Machine-learning estimates, not calculations

At the ML-estimated r²SCAN+rVV10 level, a film of Chevrel-phase Mo$_{3}$Te$_{4}$(10-11) on cubic TaN(100) shows a work per unit area to separate the interface into two free surfaces of 1.38 J m-2.

At the ML-estimated r²SCAN+rVV10 level, P-6m2 MoC(10-10) on C2/m AlNbO4(001) (remark: this method failed a lab check: work of separation) shows a work per unit area to separate the interface into two free surfaces of 0.77 J m-2.

At the ML-estimated r²SCAN+rVV10 level, the interface between Rh(001) and Ti$_{2}$N(101) (anti-rutile type) (remark: this method has passed no lab check, and failed one on pairs that react) shows a reversible work per unit area to separate the interface into two free surfaces of 4.56 J m-2.

According to ML-estimated r²SCAN+rVV10, a film of cubic NbN(100) on rhombohedral Te$_{4}$O$_{9}$(0001) (remark: this method failed a lab check: work of separation) has a work per unit area to separate the interface into two free surfaces of 1.56 J m-2.

At the ML-estimated r²SCAN+rVV10 level, I4/mmm SnF4(001) on Pnma CaZrO3(010) shows a work per unit area to separate the interface into two free surfaces of 0.78 J m-2.

According to ML-estimated r²SCAN+rVV10, a film of tetragonal FePt(100) on hexagonal ScB$_{2}$(0001) has a work per unit area to separate the interface into two free surfaces of 5.18 J m-2.

According to ML-estimated r²SCAN+rVV10, a film of hexagonal PdTe(10-10) on cubic Lu$_{2}$Ti$_{2}$O$_{7}$(110) (remark: this method failed a lab check: work of separation) has a work per unit area to separate the interface into two free surfaces of 0.33 J m-2.

At the ML-estimated r²SCAN+rVV10 level, a film of orthorhombic Ir$_{3}$Si$_{4}$(100) on monoclinic ZrSe$_{3}$(001) (remark: this method failed a lab check: work of separation) shows a work per unit area to separate the interface into two free surfaces of 1.08 J m-2.

At the ML-estimated r²SCAN+rVV10 level, a film of L12 CuAu$_{3}$(110) on cubic CdTe(110) (remark: this method failed a lab check: work of separation) shows a work per unit area to separate the interface into two free surfaces of 1.06 J m-2.

At the ML-estimated r²SCAN+rVV10 level, a film of C49 ZrSi$_{2}$(001) on monoclinic TaSb$_{2}$(10-1) shows a work per unit area to separate the interface into two free surfaces of 1.18 J m-2.

According to ML-estimated r²SCAN+rVV10, a film of cubic LaS(100) on ε-Cu$_{15}$Si$_{4}$(100) has a work per unit area to separate the interface into two free surfaces of 1.72 J m-2.

According to ML-estimated r²SCAN+rVV10, a film of cubic Mo$_{3}$Si(100) on fcc Rh(111) has a work per unit area to separate the interface into two free surfaces of 4.88 J m-2.

At the ML-estimated r²SCAN+rVV10 level, a film of cubic Laves phase YPt$_{2}$(110) on monoclinic HfSe$_{3}$(001) (remark: this method failed a lab check: work of separation) shows a work per unit area to separate the interface into two free surfaces of 1.74 J m-2.

According to ML-estimated r²SCAN+rVV10, Fm-3m NbN(100) on Fm-3m SrTe(100) (remark: this method failed a lab check: work of separation) has a work per unit area to separate the interface into two free surfaces of 0.67 J m-2.

According to ML-estimated r²SCAN+rVV10, P63/mmc AuSn(0001) on Fd-3m C(111) (remark: this method failed a lab check: work of separation) has a work per unit area to separate the interface into two free surfaces of 2.54 J m-2.

At the ML-estimated r²SCAN+rVV10 level, a film of L10 NbIr(101) on orthorhombic CaAg(010) shows a work per unit area to separate the interface into two free surfaces of 2.37 J m-2.

At the ML-estimated r²SCAN+rVV10 level, Pnma Ni2Si(100) on I-42d CuBSe2(110) (remark: this method failed a lab check: work of separation) shows a work per unit area to separate the interface into two free surfaces of 1.47 J m-2.

At the ML-estimated r²SCAN+rVV10 level, a film of tetragonal Ni$_{2}$B(110) on bcc Cr(111) shows a work per unit area to separate the interface into two free surfaces of 5.59 J m-2.

According to ML-estimated r²SCAN+rVV10, a film of trigonal HfS$_{2}$(0001) on cubic BP(110) has a work per unit area to separate the interface into two free surfaces of 0.28 J m-2.

At the ML-estimated r²SCAN+rVV10 level, P63/mmc Nb2GaC(0001) on Fm-3m TiC(100) shows a work per unit area to separate the interface into two free surfaces of 4.17 J m-2.

According to ML-estimated r²SCAN+rVV10, SrBi2Ta2O9(100)/Cu2ZnGeS4(001) has a work per unit area to separate the interface into two free surfaces of 0.65 J m-2.

At the ML-estimated r²SCAN+rVV10 level, Pm-3m FeNi3(111) on P-31c Ti3O(0001) shows a work per unit area to separate the interface into two free surfaces of 5.33 J m-2.

According to ML-estimated r²SCAN+rVV10, a film of tetragonal FePd(101) on monoclinic Te$_{2}$O$_{5}$(100) (remark: this method failed a lab check: work of separation) has a work per unit area to separate the interface into two free surfaces of 2.78 J m-2.

At the ML-estimated r²SCAN+rVV10 level, the interface between Sr(111) and TaN-ended Ta$_{2}$N(11−21) (ε-Fe2N type) (remark: this method has passed no lab check, and failed one on pairs that react) shows a reversible work per unit area to separate the interface into two free surfaces of 1.75 J m-2.